Within ML-r²SCAN, ZnBaGeO4 [P2_1] is found to have a mean electron effective mass of 0.39 electron masses.
Within ML-r²SCAN, ZnY8 [P-62m] is found to have an estimated band gap of 0.00 eV.
Within ML-r²SCAN, CuFeCaAs2 [I-4m2] is found to have a plasma frequency of 1.96 eV.
I on O's site in TiGeWO6 [C2/c] (in the growth that favours it most) was studied in ML-r2SCAN with HSE06 band edges (remark: further charges may be stable), where its formation energy with Fermi level in mid gap equals 3.31 eV.
Within ML-r2SCAN+rVV10 with HSE06 band edges, Pm-3m LaPd3(110) deposited on Pna2_1 CdSiN2(010) (remark: this method failed a lab check) is found to have an electron barrier of 1.30 eV.
Within ML-r2SCAN+rVV10, a R-3m Th3N4(01-15)/P2_1/c Ag2SiS3(001) junction (remark: this method failed a lab check) is found to have a work of separation of 1.03 J/m².
Within ML-r²SCAN, MoCo2Ga6Ta(11-22) surface [P6_422] is found to have a work function of 4.45 eV.
The interchange of one Si atom and one Zn atom in Zn4AuSr2Si3 [P-4m2] (charge: 0) was studied in ML-r²SCAN, where its energy to exchange two nearby atoms equals -0.12 eV.
a-Si0.44La0.3B0.26O1.72 was studied in ML-r2SCAN with HSE06's shift (remark: a learned potential made the glass; this method failed a lab check), where its estimated Tauc gap equals 6.54 eV.
the In0.0625Al0.3125Ga0.625Sb/Ga0.4375Al0.5625As interface grown on Ge(110) was studied in ML-HSE06 + spin-orbit coupling (remark: this method failed a lab check), where its electron barrier from the first layer into the second equals 0.42 eV.
Zr(0001) on SrMoO4(001) (scheelite structure) was studied in ML-r2SCAN+rVV10 with HSE06 band edges, where its electron barrier equals 0.65 eV.
La2Nd4Sn3O12 [P31] was studied in ML-r2SCAN+rVV10 (remark: 4f levels left out), where its estimated band gap equals 2.08 eV.
Within an ML model of a dielectric-dependent hybrid + spin-orbit coupling, the β-Ga0.5Al1.5O3/β-Ga1.5In0.5O3 interface grown on β-In0.25Ga1.75O3(−201) (remark: this method failed a lab check) is found to have an electron barrier from the first layer into the second of -1.27 eV.
amorphous Hf86Si14 oxide was studied in ML-r2SCAN+rVV10 (remark: a learned potential made the glass), where its Young's modulus equals 138 GPa.
Within ML-HSE, Mg5Ca2Sr3Ra3Ba2P10 [P2_1/c] is found to have an estimated band gap of 1.65 eV.
amorphous Ge41Ga32Si27 oxide was studied in ML-r2SCAN with HSE06's shift (remark: a learned potential made the glass; this method failed a lab check), where its estimated Tauc gap equals 4.45 eV.
Within ML-r2SCAN+rVV10 with HSE06 band edges, Mn substituting for Mg in MgCa5Te6 [C2/m] (remark: further charges may be stable) is found to have a transition level above valence band (+1/0) of 0.01 eV.
Within ML-r2SCAN with HSE06 band edges, Pt on Al's site in Bi3Al5O12 [Ia-3d] (in the growth that favours it most) (remark: further charges may be stable) is found to have a formation energy with Fermi level in mid gap of 1.34 eV.
Within ML-HSE, NbK3TeS3(0 1 0) surface [Pnma] (from the bulk band edges) is found to have an ionization potential of 4.63 eV.
Ni(AsF6)2 [P4] was studied in ML-r2SCAN+U, where its mean electron effective mass equals 2.9 electron masses.
Ca2ScNbO6 [P21/c] was studied in ML-r²SCAN, where its shear modulus equals 97 GPa.
Within ML-r²SCAN, NbK2O2F3 [Pnma] is found to have a hole mass of 5.1 m_e.
Ni(001) deposited on Na2O(111) was studied in ML-r2SCAN+rVV10 with HSE06 band edges, where its electron barrier equals 2.51 eV.
Within ML-r2SCAN+rVV10, Pb(001) on Hf-ended SrHfO3(010) (orthorhombic perovskite structure) (remark: this method failed a lab check) is found to have a work of separation of 0.55 J/m².
a-Ag0.09Te0.91 was studied in ML-r2SCAN+rVV10 (remark: a learned potential made the glass), where its formation energy equals 0.11 eV/atom.
Within ML-r2SCAN+rVV10 with HSE06 band edges, Pnma TiSi(210) on I4/mmm Sr4As2O(001) (remark: this method failed a lab check) is found to have an electron barrier of 0.57 eV.
Within ML-r2SCAN+rVV10, C15H8BrNSi2 [P-1] is found to have a mean electron effective mass of 5.3 electron masses.
Within ML-rev-vdW-DF2, GaRhBa [Ima2] is found to have an estimated band gap of 0.00 eV.
Ba2Pt2Si [C2/c] was studied in ML-r²SCAN, where its plasma frequency equals 2.49 eV.
Within ML-r2SCAN+rVV10, Al3Sc(111) deposited on TiC(110) (remark: this method failed a lab check) is found to have a work of separation of 4.02 J/m².
an a-Y0.9Ca0.1O1.45/Si gate stack was studied in ML-r2SCAN with hybrid band edges (remark: a learned potential made the glass; this method failed a lab check), where its electron barrier equals 1.57 eV.
a NbSi2/β-Ga2O3(-201) Schottky contact was studied in ML-r2SCAN with HSE06 band edges (remark: this method failed a lab check), where its electron barrier equals 0.03 eV.